Properties predicted by machine learning for possibly hypothetical materials

FeSi4P4 (space group P1) by ML-hybrid DFT (HSE06) -> sub-gap reflectivity R 0.321
olivine-type Mg₂GeS₄ by ML-DFT (r2SCAN) -> sub-gap reflectivity R 0.143
monoclinic SnGe₂O₅ (space group No. 15) by ML-r2SCAN+rVV10 and HSE06 -> sub-gap reflectivity R 0.114
cubic LaAl₃Sc₄O₁₂ (space group No. 204) by ML-hybrid DFT (HSE06) -> sub-gap reflectivity R 0.106
monoclinic Li₂ZnGeSe₄ (space group No. 7) by ML-DFT (r2SCAN) -> sub-gap reflectivity R 0.157
monoclinic GdSbO₄ (space group No. 13) by ML-hybrid DFT (HSE06) -> sub-gap reflectivity R 0.107
triclinic Rb₆AgBi₂Cl₅F₁₃ (space group No. 1) by ML-r2SCAN+rVV10 and HSE06 -> sub-gap reflectivity R 0.0532
orthorhombic Cs₃Co(NO₃)Cl₄ (space group No. 62) by ML-r2SCAN+U and HSE06 -> sub-gap reflectivity R 0.0512
Ca2ZnN2 (space group C2/m) by ML-DFT (r2SCAN) -> sub-gap reflectivity R 0.184
monoclinic La₂YWO₃N₃ (space group No. 4) by ML-r2SCAN+U and HSE06 -> sub-gap reflectivity R 0.169
Rb3GaF6 (space group Fm-3m) by ML-hybrid DFT (HSE06) -> sub-gap reflectivity R 0.0283
triclinic ordered Cs₁.₅Rb₁.₅Ni₂Br₉ (space group No. 1) by ML-r2SCAN+U+rVV10 and HSE06 -> sub-gap reflectivity R 0.122
monoclinic CsLaSnSe₄ (space group No. 4) by ML-hybrid DFT (HSE06) -> sub-gap reflectivity R 0.147
cubic CaS₂ (space group No. 216) by ML-hybrid DFT (HSE06) -> sub-gap reflectivity R 0.120
ZnInGaTeS3 (space group P1) by ML-DFT (r2SCAN) -> sub-gap reflectivity R 0.184
Y3MnInS7 (space group P63) by ML-hybrid DFT (HSE06) -> sub-gap reflectivity R 0.184